## SrBiO(BO3) (Pnma), (100) surface, from the bulk band edges
ML-HSE06 hybrid DFT results
E_vac − E_CBM: 2.0 eV

## monoclinic Na2CdNb2O7 (P2/c)
ML-r2SCAN meta-GGA results
C11: 156 GPa

## Ba2VPtAs4 (Amm2)
ML-r2SCAN meta-GGA results
transverse speed of sound: 1.9 km s⁻¹

## monoclinic Sr2YNbO6 (C2/m)
ML-r2SCAN meta-GGA results
formation enthalpy with spin-orbit coupling: -3.4 eV/atom